{"compound": "ZrCu2BaS4", "space_group": "I222", "method": "ML-r2SCAN+SOC", "VB spin splitting [meV]": 0.00}
{"compound": "AgLa4SrO8", "space_group": "Cmmm", "method": "ML-r2SCAN+SOC", "VB spin splitting [meV]": 0.00}
{"compound": "Cu4In3Y9Se20", "space_group": "Cmc2_1", "method": "ML-r2SCAN+SOC", "VB spin splitting [meV]": 0.03}
{"compound": "BiNaK2Cl6", "space_group": "P2_12_12_1", "method": "ML-r2SCAN+SOC", "VB spin splitting [meV]": 3.07}
{"compound": "ZrLiNaSe3", "space_group": "P2_1/m", "method": "ML-r2SCAN+SOC", "VB spin splitting [meV]": 0.00}
{"compound": "NbY3O7", "space_group": "C222_1", "method": "ML-r2SCAN+SOC", "VB spin splitting [meV]": 0.00}
{"compound": "Ag3CuTa3NaGe2O14", "space_group": "P4_2mc", "method": "ML-r2SCAN+SOC", "VB spin splitting [meV]": 1.75}
{"compound": "Cs2B2S7", "space_group": "C2/c", "method": "ML-r2SCAN+SOC", "VB spin splitting [meV]": 0.00}